ML-r2SCANh predicts that NdInO$_{3}$ perovskite (remark: 4f levels left out) has an estimated band gap in the presence of spin-orbit coupling of 4.19 eV.
ML-r²SCAN gives TiVIr$_{6}$ in P4/mmm, no. 123 an estimated band gap in the presence of spin-orbit coupling of 0.00 eV.
ML-HSE06 gives KBeScS$_{3}$ in P3, no. 143 an estimated band gap in the presence of spin-orbit coupling of 3.01 eV.
ML-HSEsol predicts that Y$_{3}$BiO$_{6}$ in R$\bar{3}$, no. 148 has an estimated band gap in the presence of spin-orbit coupling of 3.34 eV.
ML-r²SCAN gives LaYGa$_{2}$Fe$_{4}$Pt$_{4}$ in I$\bar{4}$m2, no. 119 an estimated band gap in the presence of spin-orbit coupling of 0.00 eV.
ML-r²SCAN predicts that HfCa8 in I4/mmm has an estimated band gap in the presence of spin-orbit coupling of 0.01 eV.
ML-r2SCAN+rVV10 gives N$_{10}$H$_{10}$CoI in Cmcm, no. 63 an estimated band gap in the presence of spin-orbit coupling of 2.09 eV.
ML-r²SCAN predicts that BaMn$_{2}$PdIr in I4mm, no. 107 has an estimated band gap in the presence of spin-orbit coupling of 0.00 eV.